- CuAl on α-Ga2O3(0001): ML-r2SCAN with HSE06 band edges (remark: this method failed a lab check) n-type SBH -0.06 eV
- Zr6ON5 (space group Cmc21), (110) surface: ML-r2SCAN work function Φ 3.00 eV
- spinel magnesium orthogermanate, Li substitutional on Mg (Li$_\text{Mg}$): ML-DD-RSH-CAM (remark: further charges may be stable) ε(0/−) − E$_{v}$ 2.52 eV
- Al0.375Ga0.625Sb/In0.875Al0.125P on InAs(110): ML-HSE06 + spin-orbit coupling (remark: this method failed a lab check) conduction-band offset (In$_{0.875}$Al$_{0.125}$P minus Al$_{0.375}$Ga$_{0.625}$Sb) -0.80 eV
- film of rhombohedral GeTe (11$\bar{2}$0) on CdCl$_{2}$ (0001): ML-r2SCAN+rVV10 with HSE06 band edges valence-band offset (GeTe minus CdCl$_{2}$) 4.09 eV
- LaB$_{4}$Ge$_{2}$ (space group P2$_{1}$/m, monoclinic): ML-r2SCAN plasma frequency 3.52 eV
- 1T'-MoTe$_{2}$ (001)/CaMg$_{2}$Sb$_{2}$ (0001) interface: ML-r2SCAN+rVV10 with HSE06 band edges (remark: this method failed a lab check) n-type SBH 1.40 eV
- BaSc$_{6}$C$_{9}$ (space group I4$_{1}$/amd, tetragonal): ML-r2SCAN plasma frequency 1.90 eV
- Nd$_{3}$ZnO (space group Cmcm, orthorhombic): ML-r2SCAN E$_{f}$ -1.30 eV per atom
- Mg$_{0.9}$Hf$_{0.1}$O$_{1.1}$/Ge: ML-r2SCAN with hybrid band edges (remark: a learned potential made the glass; this method failed a lab check) conduction-band offset (Mg$_{0.9}$Hf$_{0.1}$O$_{1.1}$ minus Ge) 2.41 eV
- Ti2Cr2GaSiN3 (space group I4mm), (118) surface: an ML model of the study of adsorption in HSE06+D4 (starting from r2SCAN's structures) ΔE_C* (HSE06+D4) 2.35 eV
- P63/mmc AuSn(10-11) on Fm-3m CsF(100): ML-r2SCAN+rVV10 with HSE06 band edges (remark: this method failed a lab check) n-type SBH 3.20 eV
- Os3Nb on amorphous ZrO2: ML-r2SCAN (remark: a learned potential made the glass; this method failed a lab check) gate electrode EWF 4.30 eV
- 1L WSSe (Se side down)/Ag (111): ML-r2SCAN+rVV10 unrelaxed interfacial cleavage energy 0.61 J/m^2
- Zr4InBi2 (space group C2/m): ML-r2SCAN predicted energy gap 0.00 eV
- crystalline Os3HfC4 on amorphous ZrO2: ML-r2SCAN (remark: a learned potential made the glass) work of separation with slabs frozen at the interface geometry 2.11 J/m^2
- C$_{6}$H$_{16}$Cl$_{4}$N$_{4}$Pt (space group P2$_{1}$/c, monoclinic): ML-r2SCAN+rVV10 hole effective mass m$_{h}$* 7.1 m_0
- FeTcO$_{3}$ (space group C2/c, monoclinic): ML-r2SCAN+U (remark: without LO-TO splitting) highest optical phonon frequency at Γ 697 1/cm
- Na$_{2}$Pt(OH)$_{6}$ (sodium hexahydroxyplatinate) (space group P$\bar{3}$, trigonal): ML-HSE06 ion-clamped dielectric constant 2.92
- MnZn$_{19}$GeRu$_{2}$(100) surface (space group Pm, monoclinic): ML-r2SCAN work function Φ 4.35 eV
- Na$_{3}$Ca$_{3}$FeP$_{4}$ (space group Pc, monoclinic), Mn substitutional on Fe (Mn$_\text{Fe}$): an ML model of the study of a defect (r2SCAN, against HSE06's band edges) (remark: further charges may be stable) defect formation energy (DFE) with E$_{F}$ at the center of the band gap, under defect-favoring growth conditions 0.19 eV
- LiW2O4Cl2Br3 (space group P-1), temperature: 300: ML-r2SCAN+rVV10 Tr(κ$_{L}$)/3 of the isotopically pure material at 300 K (BTE, r2SCAN functional) 1.89 W/m-K
- LiFeS$_{2}$(101) surface (space group I$\bar{4}$2d, tetragonal): ML-r2SCAN adsorption energy E$_{ads}$ of F at the r2SCAN level -0.15 eV
- GaTi$_{2}$V$_{2}$Se$_{8}$ (space group Imm2, orthorhombic), Mg substitutional on Ti (Mg$_\text{Ti}$), at the chemical potential limit most favorable to the defect: ML-r2SCAN with HSE06 band edges (remark: further charges may be stable) midgap formation energy 0.72 eV